Na2LiCrH4I2 in P-1 | ML-r2SCAN | electron effective mass m* 3.8 m₀
CaNi2O4 in C2/m, absolute temperature 300 K | ML-r2SCAN+U | κ_L (isotopically pure) 12.0 W/m·K